Crystal, Symmetry, Case, Method, Heat of solution from its element [eV]
C, P63/mmc, dilute B solute on C's site, ML-r²SCAN+rVV10, 1.0